Na2SiS3 in P21/c, No. 14, Nb-on-Na substitution by ML-HSE (remark: further charges may be stable) → ε(+1/0) − Ev 2.40 eV
Ca2(Se2O5)(SeO3) in P-1, No. 2, N-on-O substitution by ML-r2SCAN with HSE06 band edges (remark: further charges may be stable) → ε(0/-1) − Ev 2.19 eV
TiVSb2 in P-3m1, No. 164 by ML-r²SCAN → estimated band gap Eg 0.00 eV
GdSi2 on a CdSe(10-10) substrate by ML-r²SCAN → interface energy E_int -0.97 J m-2
a-Al2O3 with a Sr3Au overlayer, interfacial oxygen 2 nm⁻² by ML-r²SCAN (remark: a learned potential made the glass) → unrelaxed W_sep 2.33 J m-2
Ca2Te2S5 in P-1, No. 2 by ML-r2SCAN+rVV10 → mh* 0.81 m_0
SrHgGeSe4 in Ama2, No. 40 by ML-r2SCAN+rVV10 (remark: without LO-TO splitting) → highest Γ-point phonon frequency 297 cm⁻¹
glassy Si0.51P0.39Ge0.1O2.195 by ML-r2SCAN+rVV10 (remark: a learned potential made the glass) → mass per unit volume 2.52 g/cc